Estimates, from a fitted model

Columns: ML-estimated lattice component of the thermal conductivity [W/(m K)]; ML-estimated enthalpy of formation ΔH_f [eV/atom]
Ca-Bi-Pd compound CaBi2Pd2 | 1.00, -0.61
FeMn2Te (iron manganese telluride) (space group Im-3) | 3.22, -0.14
MgSnP2 (magnesium tin phosphide) | 14.3, -0.42
Fe0.76Ni0.24As (iron nickel arsenide) | 5.2, -0.25
Sb2OsSe (space group Im-3) | 3.25, -0.29
MgPtSb (magnesium platinum antimonide) | 5.3, -0.69
Sr0.068Nd0.782Sb12Ru4 | 1.60, -0.34
RbSe | 0.66, -1.1
Ag2WSe4 (silver tungsten selenide) | 0.83, -0.25
InGa5Sb6 | 9.2, -0.19
Tb2Fe2C3 | 9.9, -0.41
LuNi0.32Co0.68Sb (lutetium nickel cobalt antimonide) | 3.23, -0.76
Eu0.9Sr0.1Ni1.95As2 (europium strontium nickel arsenide) | 3.42, -0.78
Dy1.39In0.61Se3 (space group R-3m) | 1.26, -1.6
SCoBi | 3.74, -0.31
La0.89Fe3.96Os0.04Sb12.02 | 1.49, -0.22
La-Rh-In compound La5Rh2In4 | 1.93, -0.71
S3 Sb1 Y1 | 1.34, -1.3
InSe0.96Te0.04 | 3.46, -0.59
Fe1 S1 Sb2 | 3.98, -0.30
Cu3 Ge1 P7 | 6.0, -0.17
La0.8544Zr0.0356Fe4Sb12.02 (lanthanum zirconium iron antimonide) | 1.45, -0.22
LuPd0.7Co0.3Sb (space group F-43m) | 3.71, -1.0
MoFeAs2 (molybdenum iron arsenide) | 10.8, -0.29